a-Si0.77Zr0.17Mg0.06Ox | ML-r²SCAN+rVV10 (remark: a learned potential made the glass) | energy of formation -3.1 eV per atom
amorphous In91Ni9 oxide | ML-r²SCAN+rVV10 (remark: a learned potential made the glass) | energy of formation -1.8 eV per atom
amorphous Ge91Ga9 oxide | ML-r²SCAN+rVV10 (remark: a learned potential made the glass) | energy of formation -1.7 eV per atom
amorphous hafnium strontium oxynitride (Hf0.61Sr0.39O0.891N0.48) | ML-r²SCAN+rVV10 (remark: a learned potential made the glass) | energy of formation -2.8 eV per atom
a-Ta0.48Ga0.38La0.14O1.98 | ML-r²SCAN+rVV10 (remark: a learned potential made the glass) | energy of formation -2.8 eV per atom
Co0.55B0.19Fe0.19Ga0.07 amorphous alloy | ML-r²SCAN (remark: a learned potential made the glass) | energy of formation 0.0 eV per atom
a-S0.83Si0.17 | ML-r²SCAN+rVV10 (remark: a learned potential made the glass) | energy of formation -0.3 eV per atom
a-In0.37W0.28Sn0.18B0.17O2.01 | ML-r²SCAN+rVV10 (remark: a learned potential made the glass) | energy of formation -2.0 eV per atom
a-Se0.53W0.31Te0.11Sb0.05 | ML-r²SCAN+rVV10 (remark: a learned potential made the glass) | energy of formation -0.4 eV per atom
amorphous yttrium aluminum oxynitride (Y0.64Al0.36O0.614N0.59) | ML-r²SCAN+rVV10 (remark: a learned potential made the glass) | energy of formation -2.6 eV per atom
amorphous silicon lanthanum yttrium hafnium oxynitride (Si0.58La0.22Y0.11Hf0.09O1.335N0.334) | ML-r²SCAN+rVV10 (remark: a learned potential made the glass) | energy of formation -2.9 eV per atom
amorphous phosphorus boron aluminum oxynitride (P0.87B0.1Al0.03O1.936N0.289) | ML-r²SCAN+rVV10 (remark: a learned potential made the glass) | energy of formation -2.2 eV per atom
amorphous S69Ag21Al10 oxide | ML-r²SCAN+rVV10 (remark: a learned potential made the glass) | energy of formation -1.8 eV per atom
a-Hf0.58In0.42O1.79 | ML-r²SCAN+rVV10 (remark: a learned potential made the glass) | energy of formation -3.0 eV per atom
amorphous aluminum silicon boron oxynitride (Al0.49Si0.34B0.17O1.299N0.247) | ML-r²SCAN+rVV10 (remark: a learned potential made the glass) | energy of formation -2.7 eV per atom
a-Te0.56Si0.35Ge0.09 | ML-r²SCAN+rVV10 (remark: a learned potential made the glass) | energy of formation 0.0 eV per atom